ML-DFT (r2SCAN) predicts that a neutral vacant sulfur site (VS) in rhombohedral Na3Sc3PuS8 (sodium scandium plutonium sulfide) in No. 166 (S-rich chemical potentials) has a formation enthalpy of 2.87 eV.